Estimated by a model fitted to DFT

HfO<sub>2</sub> (Pca2<sub>1</sub>, orthorhombic), Be<sub>Hf</sub>-F<sub>O</sub> pair | estimated HSE06 | binding energy (energy released on pairing) for Be<sub>Hf</sub> (q = 0) + F<sub>O</sub> (q = +1) -> (Be<sub>Hf</sub>-F<sub>O</sub>) (q = +1): 0.73 eV
4H-SiC (P6<sub>3</sub>mc, hexagonal), As<sub>Si</sub>-Zn<sub>C</sub> pair | ML-predicted HSE06 | binding energy (energy released on pairing) for As<sub>Si</sub> (q = +1) + Zn<sub>C</sub> (q = -2) -> (As<sub>Si</sub>-Zn<sub>C</sub>) (q = -1): 1.64 eV